Within ML-r2SCAN with HSE06 band edges, $\mathrm{Li_{Cd}}$ in monoclinic CdAg$_2$GeTe$_2$S$_2$ in C2 (growth conditions giving the lowest defect formation energy) (remark: further charges may be stable) is found to have a formation energy with Fermi level in mid gap of 0.23 eV.